A fitted model's guesses for known or invented materials (not simulated directly).

Au₂Y₃ (Cmmm) by ML-r2SCAN -> modulus of rigidity (G) 23.7 GPa
Co₇Rh₃Ta (R3m) by ML-PBEsol -> modulus of rigidity (G) 111 GPa
WMn6Sb4 (I4/mmm) by ML-r2SCAN -> modulus of rigidity (G) 22.9 GPa
Al₂Na₃O₁₂V₃ (Ia3̄d) by ML-r2SCAN+rVV10 -> modulus of rigidity (G) 66 GPa
AlMo₃O₆ (P1) by ML-r2SCAN -> modulus of rigidity (G) 75 GPa
CaPdSn₃ (I4mm) by ML-r2SCAN -> modulus of rigidity (G) 12.9 GPa
N₂SrZr (P4/nmm) by ML-r2SCAN -> modulus of rigidity (G) 43.3 GPa
ZnNiGa4O8 (F-43m) by ML-r2SCAN+U -> modulus of rigidity (G) 81 GPa
Ni₈Sn (I4/mmm) by ML-r2SCAN -> modulus of rigidity (G) 86 GPa
BeHg₃Te₄ (P4̄3m) by ML-r2SCAN -> modulus of rigidity (G) 17.8 GPa
In₇Mg₄N₁₈Sn₄Y₃ (P3) by ML-r2SCAN -> modulus of rigidity (G) 60 GPa
GeHfI₆ (P3̄1c) by ML-r2SCAN+rVV10 -> modulus of rigidity (G) 8.5 GPa
Sr3S4 (P-3m1) by ML-r2SCAN -> modulus of rigidity (G) 22.1 GPa
CeTiB (F-43m) by ML-r2SCAN -> modulus of rigidity (G) 40.1 GPa
C₈H₁₈Cl₃OP (P1̄) by ML-r2SCAN+rVV10 -> modulus of rigidity (G) 4.58 GPa
NO₆Sb₂ (R32) by ML-r2SCAN -> modulus of rigidity (G) 42.0 GPa